# Approximate values from a learned model for real and hypothetical materials (not simulated directly)

Calculations on the point defect Sb_Ge in Ge3TeSe2 (P3m1) with ML-HSE06 (remark: further charges may be stable) yield a (0/−) charge transition level above the VBM of 0.51 eV.